Surrogate-model predictions

monoclinic ZrO2 (space group P21/c), Cl at a site normally held by O directly beside the Li_i defect; ML-HSE06; binding energy of the +1 complex 0.18 eV
monoclinic HfO2 (space group P21/c), interstitial H next to interstitial Na; ML-predicted HSE06 (remark: shallow levels aren't counted); thermodynamic charge transition level (+2/0) from the valence band 3.74 eV
4H-SiC, germanium substituting for silicon next to nickel at a carbon site; ML-predicted HSE06 (remark: shallow levels aren't counted); +1/0 level, VBM-referenced 1.3 eV
wurtzite AlN (space group P63mc), titanium atom occupying an aluminum site next to interstitial iron; ML-estimated HSE06 (remark: shallow levels aren't counted); transition level above valence band (0/-1) 4.78 eV
zinc-blende ZnS, Re occupying one Zn site immediately neighbouring one Cl atom in an interstitial position; estimated HSE06 (remark: shallow levels aren't counted); +2/+1 charge-state transition energy above the VBM 0.26 eV
α-Al2O3, +6 state of W on interstitial sites; ML-HSE06; hopping barrier for long-range diffusion 4.9 eV
zinc-blende AlAs, +1 state of mobile interstitial Au; estimated r2SCAN; activation energy for migration 0.49 eV
anatase TiO2, Nb-on-Ti substitution as a nearest neighbour of Be at an interstitial site; estimated HSE06; neutral binding energy -0.23 eV
hexagonal La2O3 (space group P-3m1), Ni_i interstitial beside carbon in place of one oxygen atom; surrogate HSE06 (remark: shallow levels aren't counted); CBM-referenced depth of ε(-1/-2) 1.68 eV
Hf0.5Zr0.5O2 in hafnia's polar orthorhombic form, with Hf and Zr in alternate (001) planes, +2 state of the Cr interstitial; estimated r2SCAN; diffusion barrier 2.33 eV
MgO (space group Fm-3m), Fe_Mg–V_Mg pair in the -2 charge state, rock-salt; ML-predicted r2SCAN; migration barrier 2.07 eV
wurtzite GaN, nearest-neighbor pair of an Y atom occupying a Ga site and substitutional Sn on the Ga sublattice; surrogate HSE06; binding energy (positive if they attract) (Fermi level at the valence band's top) -0.03 eV
zinc-blende CdTe (space group F-43m), Nb at a site normally held by Cd immediately neighbouring one Al atom in place of a host Cd atom; surrogate HSE06; complex binding energy for total charge +1 0.05 eV
wurtzite ZnO (space group P63mc), Na substituting for Zn paired with a single Sr atom replacing Zn at nearest-neighbour distance; ML-predicted HSE06 (remark: shallow levels aren't counted); ε(0/-1) referenced to the valence band edge 0.2 eV
α-quartz SiO2, Sb on Si's site next to interstitial Cu; surrogate HSE06; binding energy with the Fermi level at the conduction band's bottom 0.36 eV
zinc-blende GaP, substitutional Be on the Ga sublattice paired with an O atom occupying a P site; ML-estimated HSE06 (remark: shallow levels aren't counted); location of ε(0/-2) above the valence band edge 1.87 eV
InGaZnO4 (space group P2/m), substitutional Mg on the Ga site with Ta at a site normally held by In as its nearest neighbour, an ordered alloy; surrogate HSE06; binding energy evaluated at the conduction band's bottom 0.69 eV
β-Ga2O3, interstitially diffusing Sc in the +1 charge state; ML-predicted r2SCAN; kinetic barrier to long-range diffusion 1.08 eV
C (space group Fd-3m), As_C-Cr_i pair; surrogate HSE06 (remark: shallow levels aren't counted); transition level above valence band (+2/+1) 2.19 eV
bulk 2H-MoS2, Mg on the Mo site next to Se replacing a S atom; ML-estimated HSE06; binding energy (positive if they attract) (Mg_Mo(-1) + Se_S(0) → Mg_Mo–Se_S(-1)) 0.18 eV
InGaAs2, Ti interstitial in charge state 0, ordered zinc-blende; ML-r2SCAN; rate-limiting migration barrier 0.8 eV
zinc-blende SiGe, F on Si's site next to P on Ge's site, an ordered alloy; surrogate HSE06; binding energy of the +2 complex 0.58 eV